| compound | symmetry | method | interband contribution to ε2 at 1 eV |
|---|---|---|---|
| La2Au4Zn3Al | No. 115 | ML-r2SCAN | 39.5 |
| Hf5ScIn6 | No. 12 | ML-r2SCAN | 19.4 |
| RhPt7 | No. 225 | ML-r2SCAN | 43.7 |
| LaPdAuGa2 | P4/nmm | ML-r2SCAN | 36.6 |
| RuZnIn4 | P4/mmm | ML-r2SCAN | 33.0 |
| Y4Co2Ga | Cmcm | ML-r2SCAN | 32.7 |
| ScMgCu4Al2 | No. 123 | ML-r2SCAN | 33.7 |
| Ga4SbP2Se | No. 10 | ML-r2SCAN | 4.10 |
| Mg2FeSeO3 | No. 216 | ML-r2SCAN+U | 4.48 |
| Ni2MoO4 | No. 227 | ML-r2SCAN+U | 4.77 |
| MgZr3Zn3In2Tc2 | No. 35 | ML-r2SCAN | 33.7 |
| Ag2ZnIn | P4/mmm | ML-r2SCAN | 36.2 |
| SrPd4Cl12 | Im-3 | ML-r2SCAN | 4.28 |
| LaO4Mg2 | No. 63 | ML-r2SCAN | 4.19 |
| GdS6 | No. 221 | ML-r2SCAN | 3.09 |
| BaPd2Zn3 | No. 191 | ML-r2SCAN | 27.7 |